Rough figures, taken from calculations and perturbed at random

wurtzite GaN, interstitial Ga atom as a nearest neighbour of one Zn atom in place of a host Ga atom; approximate HSE06 (remark: Zn_Ga–Ga_i(+2) has rearranged away from the named sites; Zn_Ga–Ga_i(0) has rearranged away from the named sites); thermodynamic charge transition level (+2/0) from the valence band: 3.33 eV
α-Al2O3, F on the O sublattice and one Y atom in place of a host Al atom side by side; approximate HSE06; complex binding energy for total charge +1: 0.09 eV
4H-SiC in P63mc, Al on Si's site next to Mg on Si's site; approximate HSE06; binding energy of the -3 complex: -0.99 eV
HfO2 in P21/c, migration of interstitial zirconium, monoclinic, charge +2; approximate r2SCAN; diffusion barrier (along [1 0 1]): 2.29 eV
wurtzite AlN in P63mc, Mg_Al substitutional defect and the C-on-N substitution on neighbouring sites; approximate HSE06 (remark: C_N–Mg_Al(+4) can rearrange into a lower defect; C_N–Mg_Al(+4) may not be converged); energy of the +4/0 transition above the valence band top: 0.92 eV
diamond, Be substituting for C next to Sn on the C site; approximate HSE06; binding energy, neutral complex from neutral partners: 5.75 eV
zinc-blende GaAs, In atom occupying a Ga site beside B at a Ga site; approximate HSE06; binding energy associated with B_Ga(0) + In_Ga(0) → B_Ga–In_Ga(0): 0.28 eV
wurtzite ZnO in P63mc, Ag substituting for Zn with a vacancy on the Zn sublattice as its nearest neighbour; approximate HSE06; neutral complex dissociation energy: 0.6 eV
bixbyite Sc2O3, empty Sc lattice site immediately neighbouring the Mg-on-Sc substitution; approximate HSE06 (remark: Mg_Sc–v_Sc(+1) can rearrange into a lower defect; the host may rearrange around Mg_Sc–v_Sc(+1); the host may rearrange around v_Sc(+1)); binding energy of the +1 complex: 1.08 eV
α-quartz SiO2, V_O defect adjacent to C substituting for O; approximate HSE06 (remark: C_O–v_O(0) has rearranged away from the named sites; C_O–v_O(-1) has rearranged away from the named sites); (0/-1) level measured from the valence band maximum: 4.43 eV
wurtzite BeO, B_Be-Li_Be pair; approximate HSE06 (remark: some electrons of B_Be–Li_Be(-4) may be the host's own; B_Be–Li_Be(-4) may not be converged); -2/-4 transition level relative to the CBM (downward): 0.58 eV
La2O3 in P-3m1, F migration by the interstitial mechanism, hexagonal, charge -1; approximate r2SCAN; diffusion barrier (within the (0 0 1) plane): 0.85 eV